Estimates for ideal, clean interfaces

estimated r²SCAN+rVV10 predicts that Y₂Si₂O₇(110) on top of KYS₂(0001) has an interfacial work of separation of 0.3 J/m2. estimated r²SCAN+rVV10 predicts that Cu(001) on top of TiO2-ended SrTiO₃(001) (cubic perovskite type) (remark: this method failed a lab check: a work of adhesion's change between two substrates) has an interfacial work of separation of 1.23 J/m2. estimated r²SCAN+rVV10 predicts that P63/mmc Ta2AlC(0001) on P63mc GaN(0001)B (remark: this method failed a lab check: work of separation) has an interfacial work of separation of 4.27 J/m2. estimated r²SCAN+rVV10 predicts that YB₆(111) on top of PdCoO₂(0001) has an interfacial work of separation of 4.68 J/m2. estimated r²SCAN+rVV10 predicts that ThN(100) on top of Mo₂N(001) has an interfacial work of separation of 2.4 J/m2. estimated r²SCAN+rVV10 gives CuAu₃(111) on top of K₂SO₄(100) (remark: this method failed a lab check: work of separation) an interfacial work of separation of 0.3 J/m2. estimated r²SCAN+rVV10 predicts that hexagonal Co(101̄1) on top of GaPO₄(101̄2) (remark: this method failed a lab check: work of separation) has an interfacial work of separation of 1.62 J/m2. estimated r²SCAN+rVV10 predicts that C2/m HgCdO2(100) on Pbam Pb3O4(100) has an interfacial work of separation of 0.76 J/m2. estimated r²SCAN+rVV10 gives MgCu₂(100) on top of KCl(100) (remark: this method failed a lab check: work of separation) an interfacial work of separation of 0.35 J/m2. estimated r²SCAN+rVV10 predicts that ZnTe(110) on top of InF₃(101̄4) has an interfacial work of separation of 0.84 J/m2. estimated r²SCAN+rVV10 gives GaSb(100) on top of LiAlSi(110) an interfacial work of separation of 0.95 J/m2. estimated r²SCAN+rVV10 predicts that Cd(0001) on top of MoB₂(011̄2) (rhombohedral MoB₂ type) (remark: this method has passed no lab check, and failed one on pairs that react) has an interfacial work of separation of 2.13 J/m2. estimated r²SCAN+rVV10 predicts that Re(0001) on top of PtCoO₂(011̄2) (delafossite type) (remark: this method has passed no lab check, and failed one on pairs that react) has an interfacial work of separation of 3.13 J/m2. estimated r²SCAN+rVV10 predicts that MgPd(111) on top of PrMg(100) has an interfacial work of separation of 2.58 J/m2. estimated r²SCAN+rVV10 gives Pd(100) on top of Ti₃AlN(100) an interfacial work of separation of 4.62 J/m2. estimated r²SCAN+rVV10 predicts that NbIr₃(110) on top of SrNbO₃(010) has an interfacial work of separation of 3.24 J/m2. estimated r²SCAN+rVV10 predicts that Fm-3m Co(100) on Pnnm Bi2O2S(110) (remark: this method failed a lab check: work of separation) has an interfacial work of separation of 1.31 J/m2. estimated r²SCAN+rVV10 predicts that WSi₂(001) on top of AgScO₂(0001) (remark: this method failed a lab check: work of separation) has an interfacial work of separation of 2.15 J/m2. estimated r²SCAN+rVV10 predicts that ZrB₂(0001) on top of V₃Si(111) has an interfacial work of separation of 5.86 J/m2. estimated r²SCAN+rVV10 gives P63/mmc VP(10-10) on I4/mmm Ba2HfS4(001) (remark: this method failed a lab check: work of separation) an interfacial work of separation of 0.5 J/m2. estimated r²SCAN+rVV10 gives NdB₆(111) on top of Sn(101) an interfacial work of separation of 0.98 J/m2. estimated r²SCAN+rVV10 predicts that NiAl(110) on top of Al₂SiO₅(001) (andalusite type) (remark: this method failed a lab check: a work of adhesion's change between two substrates) has an interfacial work of separation of 1.06 J/m2. estimated r²SCAN+rVV10 predicts that SrMg(111) on top of Nd₂O₃(0001) (remark: this method failed a lab check: work of separation) has an interfacial work of separation of 1.05 J/m2. estimated r²SCAN+rVV10 gives ZrMo₂(110) on top of BiOF(001) (remark: this method failed a lab check: work of separation) an interfacial work of separation of 1.59 J/m2. estimated r²SCAN+rVV10 gives cubic BN(111)A on top of Mg₄Ta₂O₉(0001) an interfacial work of separation of 2.63 J/m2. estimated r²SCAN+rVV10 gives CoPt(101) on top of BaAg₂(011) an interfacial work of separation of 2.12 J/m2. estimated r²SCAN+rVV10 gives Ti₂O₃(011̄2) on top of NiSb(101̄0) an interfacial work of separation of 1.37 J/m2. estimated r²SCAN+rVV10 predicts that Ta₅B₆(010) on top of LaZn₅(112̄1) has an interfacial work of separation of 3.53 J/m2. estimated r²SCAN+rVV10 gives LaCu₂(101̄1) on top of TiSi₂(001) (Cmcm) an interfacial work of separation of 2.52 J/m2. estimated r²SCAN+rVV10 predicts that Zr(101̄0) on top of AlN(112̄0) (remark: this method failed a lab check: work of separation) has an interfacial work of separation of 2.79 J/m2. estimated r²SCAN+rVV10 predicts that P63/mmc MoSe2(0001) on Fm-3m AgBr(110) has an interfacial work of separation of 0.4 J/m2. estimated r²SCAN+rVV10 gives NbSe₂(0001) on top of IrGe(001) an interfacial work of separation of 1.06 J/m2.